Compound, Symmetry, Method, −ε′/ε″ (633 nm)
La4Au5Fe, "P4/mmm, no. 123", ML-r2SCAN meta-GGA, 0.5
Ca6Ti7Zn2Cu13Ru12, "P-4m2, no. 115", ML-r2SCAN meta-GGA, 0.0